Estimated by a model fitted to DFT

At the ML-estimated r²SCAN+rVV10 level, trigonal PtSe2(0001) on top of CsCl-type TmTl(100) shows a work of separation per unit area of 2.59 J/m^2.

According to ML-estimated r²SCAN+rVV10, Cmcm FeAl6(001) on Cmc21 BaZnF4(010) (remark: this method failed a lab check: work of separation) has a work of separation per unit area of 0.6 J/m^2.

At the ML-estimated r²SCAN+rVV10 level, cubic ZnSe(110) on top of cubic Li3Sb(110) shows a work of separation per unit area of 0.56 J/m^2.

At the ML-estimated r²SCAN+rVV10 level, Mg(0001)/Bi2O3(−101) (bismite structure) (remark: this method failed a lab check: a work of adhesion's change between two substrates) shows an interface separation energy of 1.1 J/m^2.

At the ML-estimated r²SCAN+rVV10 level, orthorhombic Zr3AlN(001) on top of rhombohedral Al4C3(0001) (remark: this method failed a lab check: work of separation) shows a work of separation per unit area of 2.12 J/m^2.

At the ML-estimated r²SCAN+rVV10 level, P4/nmm LaOF(100) on F-43m BeSe(110) shows a work of separation per unit area of 0.42 J/m^2.

According to ML-estimated r²SCAN+rVV10, Cd(0001) on HfSi2(101) (C49 structure) (remark: this method has passed no lab check, and failed one on pairs that react) has an interface separation energy of 1.48 J/m^2.

According to ML-estimated r²SCAN+rVV10, I4/mmm Ca4Sb2O(001) on Pm-3m CsPbF3(100) has a work of separation per unit area of 0.85 J/m^2.

According to ML-estimated r²SCAN+rVV10, orthorhombic LaRh(001) on top of zircon-type CaCrO4(101) (remark: this method failed a lab check: work of separation) has a work of separation per unit area of 2 J/m^2.

At the ML-estimated r²SCAN+rVV10 level, cubic NiAl(110) on top of rhombohedral As(0001) shows a work of separation per unit area of 0.93 J/m^2.

According to ML-estimated r²SCAN+rVV10, α-Ga(111) on top of tetragonal Dy2O2Te(101) (remark: this method failed a lab check: work of separation) has a work of separation per unit area of 1.06 J/m^2.

At the ML-estimated r²SCAN+rVV10 level, I4/mcm SrS2(100) on P63/mmc WSe2(0001) shows a work of separation per unit area of 0.37 J/m^2.

According to ML-estimated r²SCAN+rVV10, TiSi2(111) [Fddd] on top of ε-GaSe(0001) (remark: this method failed a lab check: work of separation) has a work of separation per unit area of 0.29 J/m^2.

According to ML-estimated r²SCAN+rVV10, antiperovskite Ti3InN(111) on top of rock-salt PaN(100) has a work of separation per unit area of 2.56 J/m^2.

At the ML-estimated r²SCAN+rVV10 level, bcc Cr(111) on top of cubic Li2Se(111) (remark: this method failed a lab check: work of separation) shows a work of separation per unit area of 1.53 J/m^2.

At the ML-estimated r²SCAN+rVV10 level, cubic PbS(111) on top of cubic Rb2PbCl6(111) shows a work of separation per unit area of 0.49 J/m^2.

According to ML-estimated r²SCAN+rVV10, F-43m BeTe(110) on Fddd RuGa2(111) has a work of separation per unit area of 0.82 J/m^2.

According to ML-estimated r²SCAN+rVV10, rhombohedral Bi(01-12) on top of CsCl-type NdZn(110) has a work of separation per unit area of 1.68 J/m^2.

At the ML-estimated r²SCAN+rVV10 level, rutile IrO2(110) on top of orthorhombic FeB(110) shows a work of separation per unit area of 3.26 J/m^2.

At the ML-estimated r²SCAN+rVV10 level, P63/mmc La(0001) on Im-3m Cr(110) shows a work of separation per unit area of 2.76 J/m^2.

At the ML-estimated r²SCAN+rVV10 level, tetragonal Sr2Nb5O9(001) on top of orthorhombic Ni3B(010) shows a work of separation per unit area of 2.41 J/m^2.

At the ML-estimated r²SCAN+rVV10 level, Pa-3 FeS2(100) on Fm-3m TbN(100) shows a work of separation per unit area of 1.11 J/m^2.

At the ML-estimated r²SCAN+rVV10 level, cubic SrO(100) on top of antifluorite K2S(111) shows a work of separation per unit area of 0.28 J/m^2.

According to ML-estimated r²SCAN+rVV10, α-V3S(110) on top of orthorhombic PbBr2(100) (remark: this method failed a lab check: work of separation) has a work of separation per unit area of 0.79 J/m^2.

At the ML-estimated r²SCAN+rVV10 level, hexagonal TiSe(10-10) on top of tetragonal Tb2O2Te(102) (remark: this method failed a lab check: work of separation) shows a work of separation per unit area of 0.7 J/m^2.

According to ML-estimated r²SCAN+rVV10, cubic BaNbO3(100) on top of tetragonal TaMoN(001) has a work of separation per unit area of 1.52 J/m^2.

At the ML-estimated r²SCAN+rVV10 level, rutile RuO2(110) on top of cubic antiperovskite K3AuO(110) (remark: this method failed a lab check: work of separation) shows a work of separation per unit area of 0.92 J/m^2.

At the ML-estimated r²SCAN+rVV10 level, fcc Co(110) on top of hexagonal CuAlO2(10-10) (remark: this method failed a lab check: work of separation) shows a work of separation per unit area of 1.3 J/m^2.

At the ML-estimated r²SCAN+rVV10 level, P63/mmc CrSb(0001) on Fm-3m Rb2PtCl6(111) (remark: this method failed a lab check: work of separation) shows a work of separation per unit area of 1.34 J/m^2.

At the ML-estimated r²SCAN+rVV10 level, cubic Laves phase PrPt2(110) on top of orthorhombic CaTiO3(010) (remark: this method failed a lab check: work of separation) shows a work of separation per unit area of 2.27 J/m^2.

According to ML-estimated r²SCAN+rVV10, P4/mbm Hf3Si2(100) on Fm-3m Rb2O(110) (remark: this method failed a lab check: work of separation) has a work of separation per unit area of 2.08 J/m^2.

At the ML-estimated r²SCAN+rVV10 level, Ni(111)/NbC(110) (rock salt structure) (remark: this method has passed no lab check, and failed one on pairs that react) shows an interface separation energy of 4.41 J/m^2.